Estimates from a network trained on simulations for possibly hypothetical materials (not first-principles results).

With ML-r2SCAN meta-GGA, we obtain for Y4PdGa (space group C2/c) a highest plasma frequency of 2.59 eV.
With ML-r2SCAN meta-GGA, we obtain for InRh9Bi2 (space group P4/mmm) a highest plasma frequency of 3.57 eV.
With ML-r2SCAN meta-GGA, we obtain for Ca3AgPd3Ge2 (space group No. 189) a highest plasma frequency of 4.61 eV.
Calculations on Zr6Sc3Ti4Ga5Cu5 (space group No. 1) with ML-r2SCAN meta-GGA yield a highest plasma frequency of 1.87 eV.